Machine-learning estimates for real and hypothetical materials:

- Y(OH)2Cl in P21/m: ML-r2SCAN+rVV10 vibrational Helmholtz free energy at 50 K 138.7 meV per atom
- YBiO4 in C2/c: ML-r2SCAN meta-GGA vibrational Helmholtz free energy at 50 K 60.4 meV per atom
- Rb3BAs2 in C2/c: ML-r2SCAN+rVV10 vibrational Helmholtz free energy at 50 K 28.6 meV per atom
- Sn3(As2O7)2 in P21/c: ML-r2SCAN meta-GGA vibrational Helmholtz free energy at 50 K 71.5 meV per atom
- CaMgSe2 in R-3m: ML-r2SCAN meta-GGA vibrational Helmholtz free energy at 50 K 29.0 meV per atom
- Cu2CdGeSeS3 in C2: ML-r2SCAN meta-GGA vibrational Helmholtz free energy at 50 K 33.3 meV per atom
- Ag4NiSi2S7 in P1: ML-r2SCAN meta-GGA vibrational Helmholtz free energy at 50 K 38.6 meV per atom
- Tl2AcPu3O12 in C2/m: ML-r2SCAN+U vibrational Helmholtz free energy at 50 K 51.9 meV per atom